Machine-learning estimates, not calculations

formula & method & remark & work of separation [J/m²] \\
\hline
FeNi(101) (P4/mmm) on a tungsten(110) (Pm-3n) substrate & ML-r2SCAN+rVV10 & - & 4.57 \\
Mg(0001) on ZnO(11−20) (wurtzite structure) & ML-r2SCAN+rVV10 & this method failed a lab check: a work of adhesion's change between two substrates & 1.42 \\
MnIr(101) (P4/mmm) on an YCu5(11-21) (P6/mmm) substrate & ML-r2SCAN+rVV10 & - & 3.38 \\
gallium nitride (110) (F-43m) on a gallium antimonide (110) (F-43m) substrate & ML-r2SCAN+rVV10 & - & 1.15 \\
Ag(001) on ZnGa2O4(001) (spinel structure) & ML-r2SCAN+rVV10 & this method failed a lab check: a work of adhesion's change between two substrates & 1.15 \\
barium fluoride (110) (Fm-3m) on a scandium(III) selenide (001) (Fddd) substrate & ML-r2SCAN+rVV10 & - & 0.96 \\
Pm-3m Ba3SnO(100) on Fd-3m SrPd2(100) & ML-r2SCAN+rVV10 & - & 2.2 \\
Ba3SnO(100) (Pm-3m) on a copper vanadium selenide (110) (P-43m) substrate & ML-r2SCAN+rVV10 & this method failed a lab check: work of separation & 1.53 \\